According to ML-r2SCAN with HSE06 band edges, the erbium monosulfide/c-BN(110) interface (remark: this method failed a lab check; 4f levels left out) has an electron barrier of 2.27 eV. According to ML-r2SCAN, non-crystalline Cr5P17W78 (remark: a learned potential made the glass) has a density of 16.27 g/cm³. According to ML-r2SCAN, URuSr intermetallic (P-62m, hexagonal) has an energy of formation of -0.04 eV per atom. At the ML-r2SCAN+rVV10 level, C22H26CdN4O6 (C2, monoclinic) shows a hole mass of 10.5 m_e. At the ML-r2SCAN+rVV10 level, MgPt3O8 (magnesium platinum oxide) (R-3m, rhombohedral) (remark: without LO-TO splitting) shows a top optical phonon of 615 cm⁻¹. According to ML-r2SCAN, VPt12In3 intermetallic (P3, trigonal) has a plasma frequency of 2.79 eV. According to ML-HSE06, SrMg14MnNi3O20 (P1, triclinic) has a predicted band gap of 3.45 eV. According to ML-r2SCAN+rVV10, TiV2Zn6Si3MoO22 (P1) has a bulk modulus of 81 GPa. At the ML-r2SCAN with HSE06 band edges level, Sr substituting for Ca in CaZnSe2 (calcium zinc selenide) (Pmn2_1, orthorhombic) (at the defect's most favorable μ limit) (remark: further charges may be stable) shows a formation energy with Fermi level in mid gap of 0.09 eV. According to ML-r2SCAN+rVV10, Pnnm CaCl2(110) on I4/mmm B(101) (remark: this method failed a lab check) has a work of separation of 0.73 J/m². At the ML-HSE06 level, As5Ge23Se72 glass (remark: a learned potential made the glass) shows a predicted gap without tail states of 2.38 eV. According to ML-r2SCAN on a learned potential's paths, N migration by the vacancy mechanism in Y6N5 (C2/m) (path: the easiest) has a migration barrier of 3.35 eV. According to ML-r2SCAN+U, Cr(SeO3)F (P2_1/c, monoclinic) (remark: without LO-TO splitting) has a top optical phonon of 883 cm⁻¹. At the ML-r2SCAN level, BaY2Br8 (barium yttrium bromide) (Fmm2, orthorhombic) shows an electronic permittivity of 3.35. According to ML-r2SCAN+rVV10, Ba3Sr3Sb2P4 (P-62m, hexagonal) has a bulk modulus of 39.3 GPa. According to ML-r2SCAN, NaRh6Si4 (sodium rhodium silicide) (P-6m2, hexagonal) has a predicted band gap of 0.00 eV. At the ML-r2SCAN+rVV10 with HSE06 band edges level, the P4/mbm Hf3Si2(100)/R3m molybdenum disulfide (0001) interface (remark: this method failed a lab check) shows an electron barrier of 0.57 eV. At the ML-r2SCAN with HSE06 band edges level, the YGe/aluminum antimonide (110) interface (remark: this method failed a lab check) shows an electron barrier of 0.79 eV. At the ML-r2SCAN+rVV10 level, amorphous As18Ga31Ge20Se31 (remark: a learned potential made the glass) shows a density of 4.99 g/cm³. According to ML-r2SCAN, a (01-12) slab of Zr2Cu3Co intermetallic (R-3m, rhombohedral) has a surface energy of 1.96 J/m². According to ML-r2SCAN+rVV10, amorphous C31Se61La8 (remark: a learned potential made the glass) has a Young's modulus of 19.5 GPa. At the ML-r2SCAN level, K4HgCdTe2 (potassium mercury cadmium telluride) (Cmc2_1, orthorhombic) shows a mean lattice thermal conductivity with one isotope of each element at 300 K by the Boltzmann equation in r2SCAN of 0.45 W/(m K). According to ML-r2SCAN+rVV10 with HSE06 band edges, Mg substituting for Sc in BiSc3S6 (bismuth scandium sulfide) (P2_1/m, monoclinic) (remark: further charges may be stable) has a transition level above valence band (0/-1) of 0.06 eV. According to ML-r2SCAN, a (0001) slab of Ir9Si5 (iridium silicide) (P-3m1, trigonal) has an adsorption energy of N by r2SCAN of 0.11 eV.